Machine-learning estimates, not calculations

According to ML-estimated HSE06 hybrid DFT, the Na–H complex (Na_Si–Hᵢ) in alpha-quartz silica has a binding energy (positive if they attract) (Na_Si(-3) + H_i(+1) → Na_Si–H_i(-2)) of 4.21 eV.

According to surrogate HSE06 hybrid DFT, Fe on W's site next to Ti on W's site in 2H-WS2 (space group P63/mmc) has a binding energy (positive if they attract) (between neutral defects) of 0.09 eV.

At the surrogate HSE06 hybrid DFT level, the O–Cr complex (O_C–Crᵢ) in 3C-silicon carbide shows a binding energy (positive if they attract) (Fermi level at the conduction band's bottom) of 1.68 eV.

At the estimated HSE06 hybrid DFT level, the Cl–vacancy pair (Cl_Ge–Vac_Ge) in diamond-cubic germanium (space group Fd3̄m) shows a binding energy (positive if they attract) (Cl_Ge(+2) + v_Ge(-1) → Cl_Ge–v_Ge(+1)) of 3.04 eV.